Estimates from a network trained on simulations for known or invented materials (not simulated directly).

1. Ca2GaSbO6 (I4/m), neutral Sb vacancy, Sb-rich: ML-r²SCAN unrelaxed formation energy 14.0 eV
2. Ga3 Ru1 Zn2 (P-3m1): ML-r²SCAN highest plasma frequency 5.38 eV
3. S4 Si1 Sn2 (P2_1/c): ML-r2SCAN+rVV10 Debye temperature of the mean phonon frequency 410 K
4. Dy3 F1 O4 (C2): ML-r²SCAN cohesive energy 7.04 eV/atom
5. Ga2 Pt9 Sn8 Ti3 (P3): ML-r²SCAN interband ε2 (5 eV) 9.0
6. LaYNi4Sn2 (P-6m2): ML-r²SCAN elastic constant (C44) 30.3 GPa
7. AlZnBi2 (P4mm): ML-r²SCAN resistivity times mean free path along best axis 10.1 ×10⁻¹⁶ Ω m²
8. Br2 Cs4 F1 H1 (P2/m): ML-r2SCAN+rVV10 predicted least direct gap 3.74 eV
9. F3 Mn1 Na2 O4 Se1 (P2_1/c): ML-r2SCAN+U shifted to the HSE06 gap refractive index at 589 nm 1.60
10. Ni3 Rh1 Zr4 (Pmm2): ML-r²SCAN log moment slope with log volume 3.29
11. Au2 Fe2 Pt3 (R-3): ML-r²SCAN daylight through a 10 nm film 20.9 %
12. Ca7 Ge2 P7 (R3m): ML-r2SCAN+rVV10 cohesive energy 4.15 eV/atom
13. F4 Ti4 V1 (I4/m): ML-r²SCAN Poisson ratio 0.300
14. Au1 Ba1 H6 Ni1 (C2): ML-r2SCAN+U net moment 0.000 μB/atom
15. Ca1 Ga1 Pt1 Sr1 (Amm2): ML-r²SCAN lowest plasmon 9.1 eV
16. Mg16 O32 Sn7 Te1 (P2/m): ML-r2SCANh density 4.89 g/cm³
17. Co1 Pt3 Sc3 Si3 Zr2 (P3m1): ML-r²SCAN lowest plasmon 16.5 eV
18. TaPd2Ag (P4/mmm): ML-r²SCAN volume 16.1 Å³/atom
19. Ag1 Pd1 Sb1 (P6_3/mmc): ML-r2SCAN+rVV10 elastic constant (C33) 137 GPa
20. NbRhAs (Pnma): ML-r²SCAN interband ε2 (1.25 eV) 27.2
21. PuF3 (P63/mcm): ML-r2SCAN+U+rVV10 electron mass (in the ab plane) 24.1 m_e
22. Cd2 Ir1 O4 (Imma): ML-r²SCAN lead of parallel spins over the best other order -2 meV per magnetic atom
23. C4 Nb2 Ti3 (C2/m): ML-r²SCAN reflectance (633 nm) 50.8 %
24. O6 Sn1 Sr1 Te1 (P-31c): ML-r2SCAN + spin-orbit coupling r2SCAN gap with the coupling 3.54 eV